Estimates for ideal, clean interfaces

formula	theory	remark	work of interfacial separation [J/m^2]
film of hexagonal Zr(10$\bar{1}$0) on trigonal ZrS$_2$(0001)	ML-predicted r2SCAN+rVV10	this method failed a lab check: work of separation	2.36
film of hexagonal Zr(10$\bar{1}$1) on hexagonal MoTe$_2$(0001)	ML-predicted r2SCAN+rVV10	this method failed a lab check: work of separation	1.75
film of cubic NdHg(111) on rhombohedral NaHoS$_2$(10$\bar{1}$4)	ML-predicted r2SCAN+rVV10	this method failed a lab check: work of separation	1.19
film of cubic Ni$_3$Ge(110) on cubic Lu$_2$Ti$_2$O$_7$(110)	ML-predicted r2SCAN+rVV10	this method failed a lab check: work of separation	1.67
I-42m Cu2CdSiTe4(001) on Fm-3m NaBr(100)	ML-predicted r2SCAN+rVV10	-	0.33
film of hexagonal Re(0001) on cubic Au(111)	ML-predicted r2SCAN+rVV10	-	3.28
film of cubic ScRh$_3$(100) on trigonal Ta$_2$N(0001)	ML-predicted r2SCAN+rVV10	-	6.61
film of cubic NdTe(100) on hexagonal Ti$_2$GaC(10$\bar{1}$0)	ML-predicted r2SCAN+rVV10	-	1.29
P4/mmm MnAl(001) on Cmcm YSi(001)	ML-predicted r2SCAN+rVV10	-	2.64
film of orthorhombic SrNbO$_3$(010) on tetragonal SrGa$_4$(101)	ML-predicted r2SCAN+rVV10	-	1.52
Fm-3m MgSe(100) on Pm-3m KZnF3(110)	ML-predicted r2SCAN+rVV10	-	0.78
Imm2 Cu2SnTe3(121) on P42/mnm ZnF2(101)	ML-predicted r2SCAN+rVV10	this method failed a lab check: work of separation	0.57